Estimates from a network trained on simulations for possibly hypothetical materials (not first-principles results).

When BaCaRhGa [R3m] is calculated with ML-r2SCAN+rVV10, the K_0 is 25.6 GPa. When Am2Zr6NbC3N14 [P4/mmm] is calculated with ML-DFT-r2SCAN, the K_0 is 172 GPa.